Estimated by a model fitted to DFT

- A-La2O3, complex of oxygen substituting for lanthanum and a hydrogen atom at an interstitial site: ML-predicted HSE06 energy released by the reaction O_La(-5) + H_i(-1) → O_La–H_i(-6) 0.19 eV
- monoclinic ZrO2, N_O-Re_Zr complex: estimated HSE06 E_B (neutral) 2.85 eV
- germanium, Pd_Ge substitutional defect immediately neighbouring As occupying one Ge site: ML-estimated HSE06 binding energy of the -1 complex 0.84 eV
- wurtzite ZnO [P63mc], S_O-Be_i complex: ML-HSE06 binding energy of the +2 complex 0.01 eV